Estimated by a model fitted to DFT

Within surrogate r²SCAN+rVV10, TaB(010) [Cmcm] grown on Ga2Te5(101) [I4/m] (remark: this method failed a lab check: work of separation) is found to have a work of separation of 3.24 J/m².
Within surrogate r²SCAN+rVV10, TaTe4(100) [P4/mcc] grown on V5Si3(100) [I4/mcm] is found to have a work of separation of 2.68 J/m².
ZrS3(001) [P2_1/m] grown on BeSiN2(010) [Pna2_1] was studied in surrogate r²SCAN+rVV10, where its work of separation equals 0.31 J/m².
MoB(001) [I4_1/amd] grown on MgO(100) [Fm-3m] was studied in surrogate r²SCAN+rVV10 (remark: this method failed a lab check: work of separation), where its work of separation equals 0.66 J/m².
Within surrogate r²SCAN+rVV10, Zr(10-10) [P6_3/mmc] grown on AlInN2(110) [Pmc2_1] [wurtzite (10-10)] (remark: this method failed a lab check: work of separation) is found to have a work of separation of 3.8 J/m².
Within surrogate r²SCAN+rVV10, Fe(110) [Im-3m] grown on TaSi2(10-10) [P6_422] is found to have a work of separation of 3.91 J/m².
P4/mmm NbIr(101) on R-3m B(10-11) was studied in surrogate r²SCAN+rVV10 (remark: this method failed a lab check: work of separation), where its work of separation equals 4.35 J/m².
Within surrogate r²SCAN+rVV10, HfC(100) [Fm-3m] grown on ThTe(110) [Pm-3m] is found to have a work of separation of 1.6 J/m².
Within surrogate r²SCAN+rVV10, PdAs2(110) [Pa-3] grown on GaF3(10-14) [R-3c] (remark: this method failed a lab check: work of separation) is found to have a work of separation of 0.76 J/m².
Au(110) [Fm-3m] grown on Cr3C2(001) [Pnma] was studied in surrogate r²SCAN+rVV10, where its work of separation equals 3.18 J/m².
W2C(010) [Pbcn] grown on PtF4(010) [Fdd2] was studied in surrogate r²SCAN+rVV10 (remark: this method failed a lab check: work of separation), where its work of separation equals 5.07 J/m².
PbF2(111) [Fm-3m] grown on ScTaO4(010) [P2/c] was studied in surrogate r²SCAN+rVV10, where its work of separation equals 0.98 J/m².